{"compound": "K3Ac2BiS6", "space_group": "C2/m", "method": "ML-r²SCAN+rVV10 and r²SCAN", "single-crystal elastic constant C12 [GPa]": 26}